Surrogate-model predictions for real and hypothetical materials

Crystal; Theory; Unrelaxed work of adhesion [J m⁻²]
1L-α-In2Se3 (octahedral In down) contacted by Ti(0001); ML-r2SCAN+rVV10; 6.5
1L-SnO contacted by HfTe2; ML-r2SCAN+rVV10; 0.2
1L-WSi2N4 contacted by TaN(100); ML-r2SCAN+rVV10; 0.8
1L-ZrS3 contacted by TaN(100); ML-r2SCAN+rVV10; 3.9
1L-α-In2Se3 (octahedral In down) contacted by W(111); ML-r2SCAN+rVV10; 4.3
1L-HfS2 contacted by ZrN(100); ML-r2SCAN+rVV10; 1.7
1L-ZrSe2 contacted by AuIn2(111); ML-r2SCAN+rVV10; 0.6
1L-GaTe contacted by NbN(100); ML-r2SCAN+rVV10; 0.9
1L-ZrS3 contacted by Nb(100); ML-r2SCAN+rVV10; 6.5
1L-WSSe (Se side down) contacted by Mo(110); ML-r2SCAN+rVV10; 1.3
1L-MoSe2 contacted by Ag(110); ML-r2SCAN+rVV10; 0.8
1L-ZrS2 contacted by Ag(111); ML-r2SCAN+rVV10; 0.9
monolayer PdS2 on Ti(0001); ML-r2SCAN+rVV10; 6.9
1L-TiS3 contacted by Ru(10-10); ML-r2SCAN+rVV10; 4.4
monolayer WSSe (S side down) on Cu(100); ML-r2SCAN+rVV10; 1.0
1L-WSi2N4 contacted by In(001); ML-r2SCAN+rVV10; 0.3
1L-PbI2 contacted by VTe2; ML-r2SCAN+rVV10; 0.2
1L-h-BN contacted by IrTe2; ML-r2SCAN+rVV10; 0.2
monolayer HfSe2 on NiAl(110); ML-r2SCAN+rVV10; 0.5
monolayer PtS2 on AuIn2(111); ML-r2SCAN+rVV10; 0.6
1L-WSSe (S side down) contacted by Pd(111); ML-r2SCAN+rVV10; 1.3
1L-SnS2 contacted by Pd(110); ML-r2SCAN+rVV10; 2.0
1L-arsenene contacted by Mo(110); ML-r2SCAN+rVV10; 2.1
1L-ZrS3 contacted by Zn(0001); ML-r2SCAN+rVV10; 0.4
1L-PtS2 contacted by VN(100); ML-r2SCAN+rVV10; 0.9
1L-ZrS2 contacted by Td-MoTe2; ML-r2SCAN+rVV10; 0.3
monolayer HfS2 on Ru(11-20); ML-r2SCAN+rVV10; 2.8
monolayer WSi2N4 on Pb(100); ML-r2SCAN+rVV10; 0.3
1L-PdS2 contacted by IrO2(110); ML-r2SCAN+rVV10; 0.8
monolayer WS2 on HfTe2; ML-r2SCAN+rVV10; 0.3
monolayer WSSe (S side down) on Ti2CCl2; ML-r2SCAN+rVV10; 0.3
1L-PtSe2 contacted by VN(100); ML-r2SCAN+rVV10; 0.8